{"formula": "amorphous Te-S-Ge-Sb (30 at.% S, 23 at.% Ge and 17 at.% Sb, balance Te)", "xc": "ML-hybrid DFT (HSE06)", "remark": "a learned potential made the glass", "predicted E_g excluding tail states [eV]": 1.71}
{"formula": "amorphous Ta47Si34Y10Ti9 oxynitride with 31% N", "xc": "ML-DFT (r2SCAN)", "remark": "a learned potential made the glass", "predicted energy gap including band tails [eV]": 2.42}
{"formula": "amorphous GeTaON (22.7 at.% Ge, 10.2 at.% Ta, 59.7 at.% O and 7.4 at.% N)", "xc": "ML-hybrid DFT (HSE06)", "remark": "a learned potential made the glass", "predicted energy gap including band tails [eV]": 3.99}
{"formula": "amorphous Al-Te-Ti-O (cation ratio Al:Te:Ti = 77:18:5)", "xc": "ML-hybrid DFT (HSE06)", "remark": "a learned potential made the glass", "predicted energy gap including band tails [eV]": 4.27}